Surrogate-model predictions

Formula & Functional & Remark & Work of separation W_sep [J m-2] \\
\hline
film of K (110) on Sc-terminated ScB2 (11−21) (aluminium diboride structure) & surrogate r2SCAN+rVV10 & this method has passed no lab check, and failed one on pairs that react & 0.57 \\
V8N (100)/NbPd3 (001) junction & surrogate r2SCAN+rVV10 & - & 5.18 \\
TaP (103)/ZnCN2 (110) junction & surrogate r2SCAN+rVV10 & this method failed a lab check: work of separation & 0.63 \\
film of Rh (111) on SrMoO3 (110) (cubic perovskite structure) & surrogate r2SCAN+rVV10 & this method has passed no lab check, and failed one on pairs that react & 2.23 \\